Surrogate-model predictions for known or invented materials

Pb3Nb4O13 (space group R3m), S on O's site | ML-r2SCAN with HSE06 band edges (remark: further charges may be stable) | charge-state transition level (0/1+) referenced to the VBM 1.27 eV
Y5Si3 deposited on InGaP2 (001) | ML-r2SCAN | interface energy E_int -1.27 J m-2
As2Ga3GeSb (space group Imm2, no. 44) | ML-r2SCAN | mh 0.277 m_e
ILa4O4Sb (space group Cmmm, no. 65) | ML-HSE06 | predicted Eg 1.78 eV
solid solution of gallium in cobalt at a temperature of 650 K | ML-r2SCAN | Gibbs energy of GB segregation -0.20 eV
amorphous Si55Ta45 oxynitride with 12% N | ML-r2SCAN (remark: a learned potential made the glass) | formation energy per atom (ΔEf) -2.66 eV atom⁻¹
CuZn7O8 (copper zinc oxide) (space group Pm, no. 6) | ML-HSE06 | predicted Eg 2.25 eV
Fe4Ni3PtAu4 intermetallic (space group C2/m, no. 12) | ML-r2SCAN | predicted Eg 0.00 eV